Estimated by a model fitted to DFT

formula, functional, remark, ideal work of separation (W_sep) [J/m²]
rhombohedral LaCuO₂(011̄2) covered by tetragonal Nb₅Se₄(110), ML-estimated r2SCAN+rVV10, this method failed a lab check: work of separation, 0.81
body-centered cubic Li(111) covered by hexagonal Co(0001), ML-estimated r2SCAN+rVV10, -, 2.09